Estimates, from a fitted model

Columns: ML-estimated band gap [eV]; ML-estimated ΔH_f [eV/atom]; ML-estimated bulk modulus [GPa]
Bi1.86Sb0.14Te3 [R-3m], 0.18 -0.16 36
Ba6Y2SnS11, 2.6 -2.2 47
Rb2Ti0.5Mo0.5Cu2S4, 1.6 -1.0 32
Ca0.01Fe0.99CuO2, 1.3 -1.3 150
YbCeV2O8, 3.0 -3.2 130
HoV2BiO8, 2.6 -2.5 120
TlCo5I11, 2.8 -0.35 14
MgRb0.48Ag1.52SiS4, 3.1 -1.0 46